# Values estimated by a neural network for possibly hypothetical materials (not first-principles results)

ML-r²SCAN and PBEsol+U predicts that monoclinic Ba₂Gd₂Cu₂Si₅O₁₆ (space group C2/c, no. 15) has an electronic dielectric constant of 3.50.
ML-r2SCAN predicts that monoclinic ZnN₂ (space group P2₁/c, no. 14) has an electronic dielectric constant of 4.72.
ML-HSE06 predicts that trigonal Cs₄Tb₆Pt₂C₃Cl₁₄ (space group P3̄m1, no. 164) has an electronic dielectric constant of 3.85.
ML-r2SCAN gives NdTeO3Br (space group P4/nmm) an ε_elec from r2SCAN of 5.33.
ML-HSE06 predicts that monoclinic CaSiSe₃ (space group P2₁/c, no. 14) has an electronic dielectric constant of 5.47.
ML-HSE06 predicts that Tm9Sc3CrSe2S18 (space group Pca21) has an electronic dielectric constant of 6.92.
ML-HSE06 gives monoclinic Zn₂AsPO₇ (space group Cm, no. 8) an electronic dielectric constant of 3.08.
ML-HSEsol gives monoclinic Ga₃Sc₂As₅ (space group C2, no. 5) an electronic dielectric constant of 10.8.
ML-HSE06 gives cubic Mg(PO₃)₂ (space group Pa3̄, no. 205) an electronic dielectric constant of 2.34.
ML-HSE06 gives orthorhombic BaCaO₂ (space group Pnma, no. 62) an electronic dielectric constant of 3.59.
ML-r2SCAN gives Zn8Cd7SnTe4Se12 (space group P1) an ε_elec from r2SCAN of 7.32.
ML-r2SCAN predicts that rhombohedral HgCd₄Se₅ (space group R3m, no. 160) has an electronic dielectric constant of 7.77.